At the ML-r2SCAN with hybrid band edges level, the 1L-MoSe2/amorphous Ta0.9Si0.1O2.45 interface (remark: a learned potential made the glass; this method failed a lab check) shows a conduction band offset (Ta0.9Si0.1O2.45 relative to MoSe2) of 0.65 eV.
According to ML-r2SCAN with hybrid band edges, the InAlAs2/amorphous SiS2 interface (remark: a learned potential made the glass; this method failed a lab check) has a conduction band offset (SiS2 relative to InAlAs2) of 1.98 eV.
At the ML-r2SCAN with hybrid band edges level, the 1L-MoTe2/amorphous BO0.6N0.6 interface (remark: a learned potential made the glass; this method failed a lab check) shows a conduction band offset (B1O0.6N0.6 relative to MoTe2) of 2.45 eV.
At the ML-r2SCAN with hybrid band edges level, the SiGe/amorphous CaMgO2 interface (remark: a learned potential made the glass; this method failed a lab check) shows a conduction band offset (CaMgO2 relative to SiGe) of 1.72 eV.
At the ML-r2SCAN with hybrid band edges level, the GaN/amorphous Nb0.9Zr0.1O2.45 interface (remark: a learned potential made the glass; this method failed a lab check) shows a conduction band offset (Nb0.9Zr0.1O2.45 relative to GaN) of 0.80 eV.
At the ML-r2SCAN with hybrid band edges level, the Ge/amorphous Hf0.9Zr0.1O2 interface (remark: a learned potential made the glass; this method failed a lab check) shows a conduction band offset (Hf0.9Zr0.1O2 relative to Ge) of 2.63 eV.
At the ML-r2SCAN with hybrid band edges level, the 4H-SiC/amorphous Hf0.8Ti0.2O1.45N0.36 interface (remark: a learned potential made the glass; this method failed a lab check) shows a conduction band offset (Hf0.8Ti0.2O1.45N0.36 relative to 4H-SiC) of -0.07 eV.
According to ML-r2SCAN with hybrid band edges, the Si/amorphous Nd0.5Hf0.5O1.5N0.17 interface (remark: a learned potential made the glass; this method failed a lab check; 4f levels left out) has a conduction band offset (Nd0.5Hf0.5O1.5N0.17 relative to Si) of 1.58 eV.
At the ML-r2SCAN with hybrid band edges level, the 1L-WSe2/amorphous Ta2Mg2O7 interface (remark: a learned potential made the glass; this method failed a lab check) shows a conduction band offset (Ta2Mg2O7 relative to WSe2) of 1.47 eV.
According to ML-r2SCAN with hybrid band edges, the Ga2AsSb/amorphous Mg0.9Hf0.1O1.1 interface (remark: a learned potential made the glass; this method failed a lab check) has a conduction band offset (Mg0.9Hf0.1O1.1 relative to Ga2AsSb) of 2.15 eV.
According to ML-r2SCAN with hybrid band edges, the GaN/amorphous Sn0.6Nd0.4O1.8 interface (remark: a learned potential made the glass; this method failed a lab check; 4f levels left out) has a conduction band offset (Sn0.6Nd0.4O1.8 relative to GaN) of -0.33 eV.
At the ML-r2SCAN with hybrid band edges level, the GaN/amorphous Dy0.9B0.1O1.5 interface (remark: a learned potential made the glass; this method failed a lab check; 4f levels left out) shows a conduction band offset (Dy0.9B0.1O1.5 relative to GaN) of 1.52 eV.
According to ML-r2SCAN with hybrid band edges, the GaAs/amorphous Ta0.9La0.1O2.4 interface (remark: a learned potential made the glass; this method failed a lab check) has a conduction band offset (Ta0.9La0.1O2.4 relative to GaAs) of 1.24 eV.
According to ML-r2SCAN with hybrid band edges, amorphous Mg0.8Sc0.2O1.9 on GaN (remark: a learned potential made the glass; this method failed a lab check) has a conduction band offset (Mg0.8Sc0.2O1.9 relative to GaN) of 1.86 eV.
According to ML-r2SCAN with hybrid band edges, the SiGe3/amorphous B0.8Hf0.2O1.37N0.15 interface (remark: a learned potential made the glass; this method failed a lab check) has a conduction band offset (B0.8Hf0.2O1.37N0.15 relative to SiGe3) of 3.46 eV.
At the ML-r2SCAN with hybrid band edges level, the InAs/amorphous B0.8Al0.2O1.5 interface (remark: a learned potential made the glass; this method failed a lab check) shows a conduction band offset (B0.8Al0.2O1.5 relative to InAs) of 5.11 eV.